Learned estimates of DFT results (not simulated directly).

Within ML-DFT-r2SCAN, Sr2Ir2Cu (space group Immm) is found to have a shear modulus of 37.2 GPa. non-crystalline (Li$_2$O)$_{0.739}$(SiO$_2$)$_{0.261}$ was studied in ML-DFT-r2SCAN (remark: a learned potential made the glass), where its static dielectric constant equals 7.6. C$_{12}$H$_9$ClFNO$_3$ (space group P$\bar{1}$, #2) was studied in ML-r²SCAN+rVV10, where its mean electron mass equals 7.8 m_e. Within ML-DFT-r2SCAN, YIr$_2$PdB (space group P4/mmm, #123) is found to have an energy of formation of -0.72 eV/atom.